These calculated values have been blurred a little, so none is exact.

Within the approximate r2SCAN+rVV10 approximation, the unrelaxed separation energy per unit area for monolayer Bi2Te3 on TiN(110) takes the value about 0.6 J m-2.
With the approximate r2SCAN+rVV10 functional, the unrelaxed separation energy per unit area for monolayer GaTe on Sb(0001) works out to about 0.11 J m-2.
For the unrelaxed separation energy per unit area for ML antimony telluride in contact with titanium diselenide, the approximate r2SCAN+rVV10 value is about 0.51 J m-2.
Entry for ML tin diselenide in contact with purple plague (111) (remark: the sheet didn't stay whole): approximate r2SCAN+rVV10 unrelaxed separation energy per unit area = 1.6 J m-2.
With approximate DFT (r2SCAN), the unrelaxed interfacial separation energy per unit area for the crystalline HfTaC₂–a-HfO₂ interface, with 7 interfacial O atoms per nm² (remark: a learned potential made the glass) is 2.9 J m-2.
Result for BiLu on amorphous ZrO2 (remark: a learned potential made the glass), approximate DFT (r2SCAN) level, unrelaxed interfacial separation energy per unit area: 2.68 J m-2.
Using approximate DFT (r2SCAN), we find that the unrelaxed interfacial separation energy per unit area for the PtSb–a-Al₂O₃ interface (remark: a learned potential made the glass) is about 0.09 J m-2.
Applied to monolayer Bi2Se3 on Sn(100), approximate r2SCAN+rVV10 gives the unrelaxed separation energy per unit area as 0.3 J m-2.
Question: For the largely disordered barium–a-HfO₂ interface, with 4.5 interfacial O atoms per nm² (remark: a learned potential made the glass), what is the unrelaxed interfacial separation energy per unit area in approximate DFT (r2SCAN)? Answer: about 3.39 J m-2.
We report the approximate r2SCAN+rVV10 unrelaxed separation energy per unit area for ML indium monoselenide in contact with titanium(112̄0) (remark: the sheet didn't stay whole) as about 6.0 J m-2.
In the approximate r2SCAN+rVV10 description of ML germanium selenide in contact with bismuth(0001), the unrelaxed separation energy per unit area is 0.58 J m-2.
The unrelaxed separation energy per unit area obtained with approximate r2SCAN+rVV10 for ML molybdenum disulfide in contact with titanium ditelluride is 0.67 J m-2.
